ML-r2SCAN+rVV10 predicts that melt-quenched amorphous Nb₁₁.₅Hf₈.₉Si₈.₉La₂.₅O₆₈.₂ (remark: a learned potential made the glass) has a Young's modulus of 81 GPa. ML-r2SCAN+rVV10 predicts that amorphous Hf87Y6Ti7 oxide (remark: a learned potential made the glass) has a Young's modulus of 147 GPa.